Estimated by a model fitted to DFT

surrogate HSE06 run on β-Si3N4, (C_N + As_N) complex finished: complex binding energy (> 0 is attractive) for As_N (q = 0) + C_N (q = -1) ⇌ (As_N–C_N) (q = -1) = 0.13 eV
ML-estimated r2SCAN run on tetragonal ZrO2 (space group P42/nmc), diffusion of interstitial Cr, net charge 0 finished: migration barrier = 1.87 eV
ML-estimated HSE06 run on zinc blende InP (space group F-43m), diffusion of In-site Ni via In vacancies, doubly negative finished: migration barrier = 2.07 eV
ML-predicted r2SCAN run on diamond-cubic Si (space group Fd-3m), diffusion of interstitial Pt, singly positive finished: migration barrier = 0.36 eV
estimated r2SCAN run on ZnSe (space group F-43m), Si migration by the vacancy mechanism, zinc-blende, on Se's site, paired with a vacancy of Se, charge +2 finished: migration barrier = 1.51 eV
surrogate r2SCAN run on La2O3 (space group P-3m1), Li migration by the vacancy mechanism, hexagonal, on La's site, paired with a vacancy of La, charge -5 finished: migration barrier = 1.16 eV
surrogate HSE06 run on rutile GeO2 (space group P42/mnm), (H_i + Fe_i) complex (remark: shallow levels aren't counted) finished: trap level E_t − E_v (3+/2+) = 1.71 eV
ML-predicted HSE06 run on α-Al2O3 (space group R-3c), (Va_O + W_Al) complex (remark: shallow levels aren't counted) finished: trap level E_t − E_v (+/0) = 5.09 eV
ML-predicted HSE06 run on wurtzite GaN, (Y_Ga + Mn_Ga) complex finished: complex binding energy (> 0 is attractive) for Mn_Ga (q = -1) + Y_Ga (q = 0) ⇌ (Mn_Ga–Y_Ga) (q = -1) = 0.08 eV
ML-HSE06 run on zinc-blende GaP (space group F-43m), Te on P's site next to interstitial Co finished: complex binding energy (> 0 is attractive) for neutral pair from neutral constituents = 0.53 eV
ML-predicted HSE06 run on monoclinic HfO2 (space group P21/c), (La_Hf + I_O) complex finished: complex binding energy (> 0 is attractive) for I_O (q = +3) + La_Hf (q = -1) ⇌ (I_O–La_Hf) (q = +2) = 1.32 eV
ML-estimated HSE06 run on antiferrodistortive SrTiO3, (Mo_Sr + Hf_Ti) complex finished: complex binding energy (> 0 is attractive) for Hf_Ti (q = 0) + Mo_Sr (q = +1) ⇌ (Hf_Ti–Mo_Sr) (q = +1) = 0.02 eV